A fitted model's guesses for real and hypothetical materials

Calculations on V4WMo4(101) [I4/mmm] with ML-DFT (r2SCAN) yield a surface energy γ of 3.3 J m⁻². Calculations on the (01-14) surface of Zr3SbAs2 [P-3m1] with ML-DFT (r2SCAN) yield a surface energy γ of 0.8 J m⁻². Calculations on Y2ZnGe2(201) [P4/mbm] with ML-DFT (r2SCAN) yield a surface energy γ of 1.1 J m⁻². With ML-DFT (r2SCAN), we obtain for the (001) surface of MnIr5 [Amm2] a surface energy γ of 2.4 J m⁻².